Compound, Space group, System, Method, Remark, Result
amorphous Ga74Mn26 oxide, -, -, ML-r2SCAN with HSE06's shift, a learned potential made the glass; this method failed a lab check, predicted Tauc gap 3.63 eV
bilayer Ge2HSe2, -, -, ML-r2SCAN+rVV10, this method failed a lab check, work of separation 0.282 J/m²
4H-SiC(000-1) with a MgY overlayer, -, -, ML-r2SCAN with HSE06 band edges, this method failed a lab check, electron barrier 1.81 eV
titanium nitride (001) deposited on SnO2-ended barium stannate (001), -, -, ML-r2SCAN+rVV10, this method failed a lab check, work of separation 2.03 J/m²
crystalline TaScC₂/alumina interface, -, -, ML-r2SCAN meta-GGA, a learned potential made the glass, unrelaxed work of separation 1.72 J/m²
Sn₃GeTe₈, "Pnnn, orthorhombic", -, ML-r2SCAN+rVV10, -, energy of formation -0.11 eV per atom
YSe2, C2/m, "neutral Y vacancy, Y-rich", ML-r2SCAN+rVV10, -, defect formation energy 8.42 eV
amorphous C₄₆Si₄₉N₅ (2.334 g/cm3), -, -, ML-r2SCAN+rVV10, a learned potential made the glass, Young's modulus 184 GPa
Fe₆Pd (112), "Pmmm, orthorhombic", -, ML-r2SCAN meta-GGA, -, work function 4.66 eV
C in the Pt matrix (T = 400 K), -, -, ML-r2SCAN meta-GGA, -, free energy of segregation to grain boundaries -0.40 eV
Cd5Ag20Se6O9, Cc, -, ML-r2SCAN+rVV10, -, shear modulus 12.8 GPa
Sr₂Ta₂O₇, "Cmc2₁, orthorhombic", "Sr–Ta exchange defect, charge: 0", ML-r2SCAN meta-GGA, -, energy to exchange two nearby atoms 4.03 eV
Hf₃Te₂(001)/beryllium oxide (0001)A, -, -, ML-r2SCAN+rVV10, this method failed a lab check, work of separation 0.42 J/m²
Ba4AtH6I, P312, -, ML-HSE06 hybrid DFT, -, predicted band gap 3.69 eV
Nd₃Lu₄AlO₁₄, "P-1, triclinic", -, ML-r2SCAN meta-GGA, -, mean linear thermal expansion at 300 K 7.5 ppm/K
BNb₇ (421), "P4/mmm, tetragonal", -, ML-r2SCAN meta-GGA, -, work function 4.06 eV
Ce₂Ir₃Si₅, "Ibam, orthorhombic", -, ML-r2SCAN meta-GGA, -, energy of formation -1.04 eV per atom
"Al₀.₁₂₅Ga₀.₈₇₅As₀.₈₁₂₅P₀.₁₈₇₅/SiGe (Ge content 75%) heterojunction, (001) orientation, at the in-plane lattice constant of GaAs", -, -, ML-HSE06 with spin–orbit coupling, this method failed a lab check, hole barrier from the first layer into the second -0.50 eV
Ga12Pd3Ru4Au2, P-6, -, ML-r2SCAN meta-GGA, -, energy of formation -0.38 eV per atom
amorphous Al₀.₈₅Hf₀.₁₅O₀.₆₉₁N₀.₅₈₉, -, -, ML-r2SCAN meta-GGA, a learned potential made the glass, static dielectric constant 11.5
"indium phosphide/InAlAs (In content 75%) heterojunction, (001) orientation, at the in-plane lattice constant of GaSb", -, -, ML-HSE06 with spin–orbit coupling, this method failed a lab check, electron barrier from the first layer into the second -0.14 eV
"Al₀.₉₃₇₅Ga₀.₀₆₂₅As₀.₁₈₇₅Sb₀.₈₁₂₅/In₀.₂₅Al₀.₇₅As₀.₄₃₇₅Sb₀.₅₆₂₅ heterojunction, (001) orientation, at the in-plane lattice constant of In₀.₃₁₂₅Ga₀.₆₈₇₅Sb", -, -, ML-HSE06 with spin–orbit coupling, this method failed a lab check, electron barrier from the first layer into the second -0.09 eV
rubidium hydride (110)/gallium phosphide (110) interface, -, -, ML-r2SCAN+rVV10 with HSE06 band edges, -, valence offset (film less substrate) -1.61 eV
BaLa₂MnO₅ (001), "I4/mcm, tetragonal", -, ML-r2SCAN+U, -, surface energy 1.11 J/m²
"amorphous silicon aluminum zirconium oxynitride (Al/(Si+Al+Zr) = 0.37, Zr/(Si+Al+Zr) = 0.15, N/(N+O) = 0.18)", -, -, ML-r2SCAN with HSE06's shift, a learned potential made the glass; this method failed a lab check, predicted Tauc gap 4.56 eV
LiMg₇B₁₆, "P6/mmm, hexagonal", -, ML-r2SCAN meta-GGA, -, energy of formation -0.13 eV per atom
Rb₅Mo₃Mn₂O₁₀, "P-1, triclinic", -, ML-r2SCAN+U, -, predicted band gap 2.07 eV
Cd₂SeTe (110), "I-42d, tetragonal", from the bulk band edges, ML-HSE06 hybrid DFT, -, ionization potential 5.95 eV
amorphous 64SiO₂-16.3In₂O₃-19.8ZrO₂ (mol%), -, -, ML-r2SCAN meta-GGA, a learned potential made the glass, static dielectric constant 8.9
ScZn₁₅N₁₀, "P4mm, tetragonal", -, ML-r2SCAN meta-GGA, -, mean linear thermal expansion at 300 K 11.3 ppm/K
beryllium(0001) deposited on C49-type titanium disilicide (111), -, -, ML-r2SCAN+rVV10, this method failed a lab check, work of separation 2.18 J/m²
ZrNi₅, "F-43m, cubic", -, ML-r2SCAN meta-GGA, -, predicted band gap 0.00 eV